Estimates from a network trained on simulations (not first-principles results).

compound & space group & functional & result \\
\hline
MgZrN$_{2}$ & R$\bar{3}$m & ML-r2SCAN meta-GGA & effective mass of holes 0.79 m₀ \\
Cs$_{5}$K$_{9}$P$_{2}$H$_{8}$ & I222 & ML-r2SCAN+rVV10 & effective mass of holes 3.8 m₀ \\
V$_{2}$SnBr$_{2}$Cl$_{4}$ & R3m & ML-r2SCAN+rVV10 & effective mass of holes 10.6 m₀ \\
LiMnInI$_{4}$ & P2$_{1}$/m & ML-r2SCAN+U+rVV10 & effective mass of holes 1.17 m₀ \\
C10H8As2O8 & P1 & ML-r2SCAN+rVV10 & effective mass of holes 4.3 m₀ \\
CaC$_{4}$O$_{4}$·2H$_{2}$O & C2/c & ML-r2SCAN meta-GGA & effective mass of holes 4.1 m₀ \\
Li$_{2}$InSbSe$_{4}$ & P2/m & ML-r2SCAN meta-GGA & effective mass of holes 0.48 m₀ \\
Bi$_{3}$LuZr$_{4}$O$_{14}$ & R$\bar{3}$m & ML-r2SCAN meta-GGA & effective mass of holes 2.16 m₀ \\
InHo$_{2}$BO$_{6}$ & C2/c & ML-r2SCAN meta-GGA & effective mass of holes 2.73 m₀ \\
Tl3TeCl7 & I-42d & ML-r2SCAN+rVV10 & effective mass of holes 2.97 m₀ \\
Ca$_{2}$B$_{6}$Sb$_{7}$O$_{9}$F$_{25}$ & Cm & ML-r2SCAN+rVV10 & effective mass of holes 7.2 m₀ \\
YAgMgF$_{6}$ & P4$_{2}$nm & ML-r2SCAN meta-GGA & effective mass of holes 8.4 m₀ \\
Fe$_{2}$LiCl$_{8}$ & Cm & ML-r2SCAN+U+rVV10 & effective mass of holes 8.7 m₀ \\
Zr31SbO64 & I-4m2 & ML-r2SCAN, averaged at 300 K, over all directions & average effective mass of holes 12.5 m₀ \\
Li$_{2}$ZrAlSn$_{2}$Rh & P1 & ML-r2SCAN meta-GGA & effective mass of holes 0.48 m₀ \\
Rb$_{3}$La$_{6}$In$_{2}$I$_{2}$Br$_{23}$ & P2$_{1}$/m & ML-r2SCAN+rVV10 & effective mass of holes 10.2 m₀ \\
Ag$_{2}$ZnSiTeSe$_{3}$ & Cm & ML-r2SCAN+rVV10 & effective mass of holes 0.64 m₀ \\
Ca$_{4}$Hf$_{2}$VSbO$_{12}$ & C2/m & ML-r2SCAN+U & effective mass of holes 9.2 m₀ \\
As$_{4}$O$_{9}$ & P2/m & ML-r2SCAN+rVV10 & effective mass of holes 2.37 m₀ \\
C13H17FO3S & P21 & ML-r2SCAN+rVV10 & effective mass of holes 11.9 m₀ \\
NdDyZnSe$_{2}$O$_{2}$ & P3m1 & ML-r2SCAN meta-GGA & effective mass of holes 0.72 m₀ \\
CoDyTe$_{2}$ & P3m1 & ML-r2SCAN+rVV10 & effective mass of holes 0.92 m₀ \\
Hg$_{2}$MgZnS$_{4}$ & I$\bar{4}$2m & ML-r2SCAN, averaged at 300 K, over all directions & average effective mass of holes 0.93 m₀ \\
tetragonal O6 P2 U1 & P4$_2$/m & ML-r2SCAN+rVV10 & effective mass of holes 15.3 m₀ \\
K$_{2}$ZnSe$_{2}$ & Ibam & ML-r2SCAN+rVV10 & effective mass of holes 2.42 m₀ \\
Ac$_{2}$Ge$_{2}$O$_{3}$Se$_{2}$ & I4/mmm & ML-r2SCAN meta-GGA & effective mass of holes 0.37 m₀ \\
Bi$_{4}$SnSe$_{7}$ & Cm & ML-r2SCAN+rVV10 & effective mass of holes 0.52 m₀ \\
LaCo$_{2}$AlO$_{5}$ & P$\bar{1}$ & ML-r2SCAN+U & effective mass of holes 6.1 m₀ \\
CsSmSe$_{2}$ & R$\bar{3}$m & ML-r2SCAN+rVV10 & effective mass of holes 0.77 m₀ \\
NaYCd$_{2}$S$_{4}$ & P$\bar{3}$m1 & ML-r2SCAN meta-GGA & effective mass of holes 1.22 m₀ \\
Be2SeTe & R3m & ML-HSE06 with spin-orbit coupling where it matters, averaged at 300 K, over all directions & avg. m$_{h}$* at the HSE06 level 0.41 m₀ \\
β-nickel(II) pyrophosphate & - & ML-r2SCAN+U & effective mass of holes 5.2 m₀ \\